crystal; functional; remark; formation energy E_f [eV/atom]
amorphous Si34.3Sc1.4O51.4N12.9; ML-r2SCAN; a learned potential made the glass; -2.49
amorphous Al73Mg27 oxide; ML-r2SCAN; a learned potential made the glass; -3.05
amorphous Si20.7Al10.2Ti4.2O65; ML-r2SCAN; a learned potential made the glass; -2.98
amorphous Sc51Si47La2 oxide; ML-r2SCAN; a learned potential made the glass; -3.29
amorphous Si93Al7 oxynitride with 19% N; ML-r2SCAN; a learned potential made the glass; -2.49
amorphous gallium-sulfur (16 at.% Ga and 84 at.% S); ML-r2SCAN+D3; a learned potential made the glass; -0.16
amorphous germanium-arsenic-tellurium-selenium (24 at.% Ge, 20 at.% As, 46 at.% Te and 10 at.% Se); ML-r2SCAN+D3; a learned potential made the glass; 0.06
amorphous Si30Sc5.1Al3.9O36.7N24.4; ML-r2SCAN; a learned potential made the glass; -2.20
amorphous Mg27.2Si11.5Ta3.8O52.9N4.6; ML-r2SCAN; a learned potential made the glass; -2.76
amorphous tantalum-antimony-sulfur (19 at.% Ta, 27 at.% Sb and 54 at.% S); ML-r2SCAN+D3; a learned potential made the glass; -0.61
amorphous germanium-silicon-selenium (21 at.% Ge, 37 at.% Si and 42 at.% Se); ML-r2SCAN+D3; a learned potential made the glass; -0.17
amorphous Al18.2Ta8.7Si8O65.1; ML-r2SCAN; a learned potential made the glass; -3.02
amorphous Ge21Sb5S32Se42; ML-r2SCAN+D3; a learned potential made the glass; -0.15
amorphous Ge26As27Si13Te34; ML-r2SCAN+D3; a learned potential made the glass; 0.07
amorphous As21Ga25Si29S22Se3; ML-r2SCAN+D3; a learned potential made the glass; -0.32
amorphous gallium-germanium-silicon-selenium (19 at.% Ga, 24 at.% Ge, 6 at.% Si and 51 at.% Se); ML-r2SCAN+D3; a learned potential made the glass; -0.30